So the ML-estimated thermal conductivity of Si2PdW2 is 132 W/(m K).

So the ML-estimated thermal conductivity of H4Ba(LaO3)2 is 1.72 W/(m K).

So the ML-estimated thermal conductivity of BiSiS3 is 0.79 W/(m K).

So the ML-estimated thermal conductivity of KEuTi2O6 is 3.23 W/(m K).

So the ML-estimated thermal conductivity of CuMo3Br7 is 0.262 W/(m K).